To the reader: each result here is what a machine-learned model estimates the named functional would give, not a calculation or measurement. Some random noise has been added.

We consider the Pd(111)/Pt-ended delafossite-type PtCoO2(0001) interface with 6.3 atoms/nm² of O (remark: not checked against measurements), for which the ML-r2SCAN work of adhesion (energy per area to part the interface into relaxed surfaces, leaving the impurity where the energy is lower) is 2.7 J/m².
Density functional theory with ML-r2SCAN puts the interfacial segregation energy (energy at the preferred interface site, taking the semiconductor interior as zero) for substitutional Al at the junction of V3Ir (relaxed from COD 1523683) and Si(001) (remark: an idealized interface) at about -1.4 eV.
In the ML-r2SCAN description of Ga on the Si sublattice where Sc meets SiGe(110) (remark: an idealized interface), the energy of segregation (dopant at the optimal interface site minus dopant in the semiconductor) is -0.84 eV.
For a system consisting of the NiAl(110)/molybdenum disilicide-type MoSi2(001) interface after the addition of 1.1e15 atoms/cm² of H (remark: not checked against measurements), the ML-r2SCAN relaxed work of adhesion is 1.18 J/m².
Going by ML-r2SCAN+rVV10, the work of separation (relaxed, with the impurity staying on whichever surface gives the lower energy) for Cu(111) bonded to MnP-type NiGe(011) with O at 4.2 atoms per nm² in between (remark: this method has passed no lab check, and failed one on pairs that react) should be 2.1 J/m2.
The value we adopt for the ML-r2SCAN minimum segregation energy (interface minus semiconductor interior, at the most favourable site) of substitutional Sn on the Ge site at the interface between CoSi and Ge(111) (remark: an idealized interface) is -0.6 eV.
For the Rh(111)/rhombohedral perovskite-type LaAlO3(10-14) junction incorporating H impurities at 1.2e15 cm⁻² (remark: this method failed a lab check: a work of adhesion's change between two substrates), we find the ML-r2SCAN+rVV10 impurity-modified work of separation to be 0.96 J/m2.
For Sn on a host lattice site at the buried interface of WGe2-covered Ge(111) (remark: an idealized interface), we find the ML-r2SCAN interfacial segregation energy (energy at the preferred interface site, taking the semiconductor interior as zero) to be about -0.51 eV.
Our ML-r2SCAN estimate of the interface segregation energy (lowest-energy interface site minus semiconductor bulk site) for the S-on-Ge substitution at the buried interface of NiB (relaxed from COD 9008947)-covered Ge(110) (remark: an idealized interface) is -2.7 eV.
Property: work of separation (relaxed, with the impurity staying on whichever surface gives the lower energy); system: Sr(001) bonded to litharge-type SnO(001) with an amount of Cr equivalent to 2.67 ML in between (remark: this method failed a lab check: a work of adhesion's change between two substrates); ML-r2SCAN+rVV10 value: 0.7 J/m2.
The ML-HSE06 data give the defect-pair binding energy (all species neutral, positive for attraction) for the 1NN complex of Co substituting for Ge with interstitial F in SiGe as 1.0 eV.
